Estimated by a model fitted to DFT

Q: What does estimated HSE06 hybrid DFT give for a complex of a C-on-Si antisite defect and Br substituting for C in 3C-carborundum (remark: shallow levels aren't counted)?
A: The (2+/+) thermodynamic transition level above the valence band edge is 1.42 eV.

Task: estimate the estimated HSE06 hybrid DFT result for a complex of F substituting for N and Cu substituting for B in hexagonal boron nitride (remark: shallow levels aren't counted).
Answer: (+/0) thermodynamic transition level above the valence band edge 2.12 eV

Q: What does estimated HSE06 hybrid DFT give for a complex of Se substituting for O and In substituting for Hf in monoclinic hafnium dioxide (remark: shallow levels aren't counted)?
A: The (7+/5+) thermodynamic transition level above the valence band edge is 0.4 eV.

Task: estimate the ML-estimated HSE06 hybrid DFT result for a complex of Zn substituting for Ge and N substituting for O in rutile germanium oxide (remark: shallow levels aren't counted).
Answer: (2+/+) thermodynamic transition level above the valence band edge 1.16 eV

Q: What does surrogate HSE06 hybrid DFT give for a complex of S substituting for O and N substituting for O in hafnium orthosilicate (I4_1/amd) (remark: shallow levels aren't counted)?
A: The (5+/3+) thermodynamic transition level above the valence band edge is 0.4 eV.

Task: estimate the ML-HSE06 hybrid DFT result for a complex of La substituting for Al and Ga substituting for Al in alpha-aluminium oxide (remark: shallow levels aren't counted).
Answer: (+/0) thermodynamic transition level above the valence band edge 0.87 eV

Q: What does ML-predicted HSE06 hybrid DFT give for Mo on B's site next to interstitial Cu in cubic BAs (F-43m) (remark: shallow levels aren't counted)?
A: The (0/-) thermodynamic transition level above the valence band edge is 1.82 eV.

Task: estimate the ML-estimated HSE06 hybrid DFT result for a complex of a Mn interstitial defect and C substituting for N in 2H-aluminium nitride (remark: shallow levels aren't counted).
Answer: (0/-) thermodynamic transition level above the valence band edge 4.38 eV

Q: What does ML-HSE06 hybrid DFT give for a complex of a Ga-site vacancy and Sr substituting for Ga in wurtzite gallium(III) nitride (P6_3mc) (remark: shallow levels aren't counted)?
A: The (2+/+) thermodynamic transition level above the valence band edge is 0.35 eV.

Task: estimate the surrogate HSE06 hybrid DFT result for Zn on Ga's site next to interstitial C in zinc-blende GaAs (F-43m) (remark: shallow levels aren't counted).
Answer: (+/0) thermodynamic transition level above the valence band edge 0.43 eV

Q: What does ML-HSE06 hybrid DFT give for S on C's site next to interstitial Cu in C (Fd-3m) (remark: shallow levels aren't counted)?
A: The (0/-) thermodynamic transition level above the valence band edge is 4.47 eV.

Task: estimate the ML-estimated HSE06 hybrid DFT result for a complex of P substituting for O and Na substituting for Si in disilicon dinitride oxide (Cmc2_1) (remark: shallow levels aren't counted).
Answer: (2-/3-) thermodynamic transition level above the valence band edge 4.18 eV

Q: What does surrogate HSE06 hybrid DFT give for C on O's site next to Cl on O's site in anatase TiO2 (I41/amd) (remark: shallow levels aren't counted)?
A: The (3+/2+) thermodynamic transition level above the valence band edge is 3.04 eV.

Task: estimate the ML-HSE06 hybrid DFT result for a complex of Mg substituting for In and Ag substituting for In in c-indium sesquioxide (remark: shallow levels aren't counted).
Answer: (+/0) thermodynamic transition level above the valence band edge 0.52 eV

Q: What does ML-HSE06 hybrid DFT give for Lu on Hf's site next to Y on Zr's site in HfZrO4 (Pc) (an ordered alloy) (remark: shallow levels aren't counted)?
A: The (2+/+) thermodynamic transition level above the valence band edge is 0.39 eV.

Task: estimate the estimated HSE06 hybrid DFT result for Pd on Si's site next to interstitial Na in diamond cubic Si (Fd-3m) (remark: shallow levels aren't counted).
Answer: (0/-) thermodynamic transition level above the valence band edge 0.94 eV

Q: What does ML-HSE06 hybrid DFT give for a complex of a H interstitial defect and S substituting for O in cubic scandium(III) oxide (Ia-3) (remark: shallow levels aren't counted)?
A: The (5+/3+) thermodynamic transition level above the valence band edge is 1.01 eV.

Q: What does surrogate HSE06 hybrid DFT give for Hf on Mg's site next to Na on Mg's site in MgO (Fm-3m) (remark: shallow levels aren't counted)?
A: The (+/0) thermodynamic transition level above the valence band edge is 5.67 eV.

Q: What does estimated HSE06 hybrid DFT give for a complex of Ta substituting for Si and Ag substituting for Si in β-trisilicon tetranitride (remark: shallow levels aren't counted)?
A: The (0/-) thermodynamic transition level above the valence band edge is 1.69 eV.

Q: What does ML-predicted HSE06 hybrid DFT give for a complex of a Ni interstitial defect and Cu substituting for In in ZB indium(III) phosphide (remark: shallow levels aren't counted)?
A: The (0/-) thermodynamic transition level above the valence band edge is 1 eV.

Q: What does surrogate HSE06 hybrid DFT give for a complex of Re substituting for Ga and P substituting for O in β-gallia (remark: shallow levels aren't counted)?
A: The (2+/+) thermodynamic transition level above the valence band edge is 2.16 eV.

Q: What does estimated HSE06 hybrid DFT give for a complex of a Li interstitial defect and F substituting for Te in zinc telluride (F-43m) (remark: shallow levels aren't counted)?
A: The (2+/0) thermodynamic transition level above the valence band edge is 1.15 eV.

Q: What does ML-HSE06 hybrid DFT give for a complex of Al substituting for Si and Ag substituting for Si in low quartz (silicon dioxide) (remark: shallow levels aren't counted)?
A: The (2-/3-) thermodynamic transition level above the valence band edge is 4.31 eV.

Task: estimate the ML-predicted HSE06 hybrid DFT result for a complex of La substituting for Sn and Ca substituting for Sn in rutile stannic oxide (P4_2/mnm) (remark: shallow levels aren't counted).
Answer: (-/2-) thermodynamic transition level above the valence band edge 1.63 eV